All values below are estimates from a machine-learned model of what the named method would give, not calculations or measurements. Some random noise has been added.

The estimated r²SCAN data give the energy of segregation (dopant at the optimal interface site minus dopant in the semiconductor) for a substitutional Be atom at the Si(110) face beneath a layer of V3Sn (remark: an idealized interface) as -2.18 eV.
With exchange and correlation described by estimated HSE, the association energy for neutral defects (energy released on pairing) for the titanium-gold pair (Ti(Si)–Au(i)) in diamond cubic Si (Fd-3m) is 3.4 eV.
For a system consisting of the Y(0001)-on-ZrO2(001) (tetragonal zirconia structure) interface carrying a sheet density of 1.2e15 Cl atoms per cm² (remark: this method failed a lab check: a work of adhesion's change between two substrates), the estimated r²SCAN+rVV10 relaxed interfacial work of separation is 1.36 J/m².
In the estimated r²SCAN description of S on the Si sublattice at the interface that Si(001) forms with a-Ta0.7Ga0.3O2.2 (remark: an idealized interface; a learned potential made the glass), the interface segregation energy (lowest-energy interface site minus semiconductor bulk site) is -1.1 eV.
Q: What is the estimated r²SCAN+rVV10 work of adhesion (energy per area to part the interface into relaxed surfaces, leaving the impurity where the energy is lower) for Cd(0001) in contact with SiC(110) (zinc blende structure) across an interface containing Mn at a coverage of 0.40 ML (remark: this method failed its lab check)? A: about 2.2 J/m².
Estimated r²SCAN predicts the interface segregation energy (lowest-energy interface site minus semiconductor bulk site) for the Ti5Ge3/Ge(001) heterointerface hosting N at a site normally held by Ge (remark: an idealized interface) to be -3.3 eV.
The entry for the Hf interstitial at the plane of contact between Ca5Si3 and Ge(001) (remark: an idealized interface) records the estimated r²SCAN interfacial segregation energy as -3.4 eV.
Our estimated r²SCAN estimate of the dopant segregation energy for a single Ru interstitial at the interface that Si(001) forms with a-Si0.7Ge0.3O2 (remark: an idealized interface; a learned potential made the glass) is about -0.27 eV.
Estimated r²SCAN film-substrate work of separation (including relaxation, with the impurity remaining on the surface where it is more stable) for MgTiO3(10-14) (ilmenite type) covered first with 1.10 ML of Cl and then with Sb(0001) (remark: not checked against measurements): 0.20 J/m².
The estimated HSE value of the association energy (positive = bound) for neutral defects for interstitial Pt next to interstitial W in tetragonal SrTiO3 (I4/mcm) is 1.8 eV.
